Surrogate-model predictions

{"compound": "bixbyite In2O3", "system": "Ca_In-Se_O pair", "method": "ML-estimated HSE06", "energy gain upon Ca_In(-1) + Se_O(+6) → Ca_In–Se_O(+5) [eV]": 3.14}
{"compound": "rutile GeO2", "system": "Li_Ge substitutional defect and the Sb-on-Ge substitution side by side", "method": "ML-estimated HSE06", "energy released by the reaction Li_Ge(+1) + Sb_Ge(+1) → Li_Ge–Sb_Ge(+2) [eV]": 0.07}
{"compound": "wurtzite ZnO", "space_group": "P63mc", "system": "Cu_Zn-K_Zn complex", "method": "ML-estimated HSE06", "neutral complex dissociation energy [eV]": 0.95}
{"compound": "HfO2", "space_group": "Pca21", "system": "Sr in place of one Hf atom beside Al in place of one Hf atom", "method": "estimated HSE06", "binding energy associated with Al_Hf(-1) + Sr_Hf(0) → Al_Hf–Sr_Hf(-1) [eV]": 1.49}